Surrogate-model predictions

ML-predicted r2SCAN+rVV10 run on orthorhombic Ti6Ge5 (110)/hexagonal Mg (0001) interface finished: work of separation = 2 J/m²